Surrogate-model predictions

## ferroelectric orthorhombic HfO2, Mo substituting for Hf paired with Zr at a Hf site
ML-estimated HSE06 results
binding energy (positive if they attract) (Mo_Hf(+2) + Zr_Hf(0) → Mo_Hf–Zr_Hf(+2)): 0 eV

## 4H-SiC (space group P63mc), 1NN complex of the Pd_C substitutional defect with Be occupying one Si site
surrogate HSE06 results
binding energy (positive if they attract) (Be_Si(0) + Pd_C(+3) → Be_Si–Pd_C(+3)): 3.83 eV

## α-Al2O3, Re_Al-Ti_Al pair
estimated HSE06 results
remark: shallow levels aren't counted
E_C − ε(0/-1): 2.16 eV

## monoclinic ZrO2, hafnium on the zirconium site next to zinc replacing a zirconium atom
ML-estimated HSE06 results
binding energy (positive if they attract) (Hf_Zr(0) + Zn_Zr(-1) → Hf_Zr–Zn_Zr(-1)): 0.05 eV

## wurtzite BeO (space group P63mc), complex of substitutional potassium on the beryllium sublattice and niobium on the beryllium site
ML-HSE06 results
remark: shallow levels aren't counted
transition level above valence band (+2/+1): 3.22 eV

## α-quartz SiO2 (space group P3221), 1NN complex of the O interstitial with Nb on the Si sublattice
surrogate HSE06 results
binding energy (positive if they attract) (Nb_Si(+1) + O_i(-1) → Nb_Si–O_i(0)): 2.51 eV

## wurtzite GaN (space group P63mc), P on Ga's site next to interstitial vanadium (V, which isn't a vacancy)
ML-predicted HSE06 results
binding energy (positive if they attract) (P_Ga(+2) + vanadium_i(+1) → P_Ga–vanadium_i(+3)): -0.51 eV

## silicon, Ag atom occupying a Si site next to an extra, interstitial Ni atom
ML-estimated HSE06 results
remark: shallow levels aren't counted
+1/0 level, VBM-referenced: 0.2 eV